Rough figures, taken from calculations and perturbed at random.

The migration barrier ΔE_m in all three dimensions (upper limit) for diffusion of interstitial Zr in zircon-type HfSiO4 (I4_1/amd, q=+2), according to approximate DFT (r2SCAN), is about 2.17 eV.
In the case of diffusion of the Ti_Ga-V_Ga complex in wurtzite GaN (P6_3mc, q=-2), the migration barrier ΔE_m in all three dimensions (upper limit) from approximate DFT (r2SCAN) is about 2.66 eV.
According to approximate DFT (r2SCAN), the migration barrier ΔE_m in all three dimensions (upper limit) for diffusion of interstitial La in ordered zinc-blende In0.5Ga0.5As (P-4m2, q=+3) equals 0.81 eV.
With exchange and correlation described by approximate DFT (r2SCAN), the migration barrier ΔE_m in all three dimensions (upper limit) for diffusion of interstitial Au in wurtzite BeO (P6_3mc, q=+1) is 1.2 eV.
The migration barrier ΔE_m in all three dimensions (upper limit) that approximate DFT (r2SCAN) assigns to Al migration by the interstitial mechanism in Ga2O3 (C2/m, β-phase, charge +3) is about 1.1 eV.
